Estimated by a model fitted to DFT

a film of Yb(110) (Fm-3m) on Dy(10-10) (P63/mmc) was studied in estimated r2SCAN+rVV10, where its work of separation equals 1.8 J/m².
I4/mmm WSi2(110) on Fm-3m Au(110) was studied in estimated r2SCAN+rVV10, where its work of separation equals 2.71 J/m².
Within estimated r2SCAN+rVV10, a film of NaCl(110) (Fm-3m) on Sr2Nb2O7(010) (Cmc21) is found to have a work of separation of 0.68 J/m².
Within estimated r2SCAN+rVV10, Zn(0001) on top of SrHfO3(001) (remark: this method failed a lab check: a work of adhesion's change between two substrates) is found to have a work of separation of 0.83 J/m².
Within estimated r2SCAN+rVV10, a film of RuO2(100) (P42/mnm) on Ni2In3(10-10) (P-3m1) is found to have a work of separation of 1.85 J/m².
a film of Nb3Au(110) (Pm-3n) on Ti(10-11) (P63/mmc) was studied in estimated r2SCAN+rVV10, where its work of separation equals 4.44 J/m².
I4/mmm TiAl3(001) on P63/mmc Ta2AlC(0001) was studied in estimated r2SCAN+rVV10, where its work of separation equals 4.88 J/m².
Within estimated r2SCAN+rVV10, a film of ScNbO4(010) (P2/c) on KI(100) (Fm-3m) is found to have a work of separation of 0.6 J/m².
Within estimated r2SCAN+rVV10, a film of Pd2Si(10-10) (P-62m) on Ru(10-10) (P63/mmc) is found to have a work of separation of 4.04 J/m².
R-3m PtTe(0001) on P63/mmc NbSe2(0001) was studied in estimated r2SCAN+rVV10, where its work of separation equals 0.44 J/m².
a film of Mo3Ge(100) (Pm-3n) on CaIn2P2(0001) (P63/mmc) was studied in estimated r2SCAN+rVV10 (remark: this method failed a lab check: work of separation), where its work of separation equals 2.73 J/m².
Pt3Sn(111) on top of Ta-terminated Ta2N(10−11) was studied in estimated r2SCAN+rVV10 (remark: this method has passed no lab check, and failed one on pairs that react), where its work of separation equals 4.72 J/m².
a film of Sb2Te(0001) (P-3m1) on CsAgO(110) (I4/m) was studied in estimated r2SCAN+rVV10 (remark: this method failed a lab check: work of separation), where its work of separation equals 0.31 J/m².
Within estimated r2SCAN+rVV10, a film of CuAl2(101) (I4/mcm) on V3Sb(100) (Pm-3n) is found to have a work of separation of 3.66 J/m².
R-3m Al4C3(0001) on Ima2 Ba2In2O5(100) was studied in estimated r2SCAN+rVV10, where its work of separation equals 1.45 J/m².
a film of Ru7B3(11-20) (P63mc) on Co2AlSi2(11-20) (P-3m1) was studied in estimated r2SCAN+rVV10, where its work of separation equals 4.5 J/m².